Surrogate-model predictions for materials that may not exist (not simulated directly).

At the ML-r2SCAN meta-GGA level, a dilute Ir solute in In [I4/mmm] shows an E_sol relative to the pure solute element of 0.75 eV.
At the ML-r2SCAN meta-GGA level, germanium dissolved at low concentration in fcc Co shows an E_sol relative to the pure solute element of -0.37 eV.